Estimated by a model fitted to DFT

| crystal | space group | system | theory | remark | result |
|---|---|---|---|---|---|
| monoclinic ZrO₂ | - | Zr-site As paired with a native O interstitial | ML-predicted HSE06 | shallow levels aren't counted | transition level below conduction band (+2/+1) 4.29 eV |
| beta-Ga₂O₃ | C2/m | O-site S paired with a Ni interstitial defect | ML-HSE06 | shallow levels aren't counted | transition level below conduction band (+4/+2) 3.14 eV |
| diamond cubic Si | Fd-3m | S on Si's site next to interstitial Na | surrogate HSE06 | shallow levels aren't counted | transition level below conduction band (+2/+1) 1.05 eV |